ML estimates for real and hypothetical materials

Sc6ZnIn (P4/mmm) by ML-r²SCAN => ΔHf -0.23 eV per atom
N2 Ti1 V1 (P6₃/mmc) by ML-r²SCAN => ΔHf -1.54 eV per atom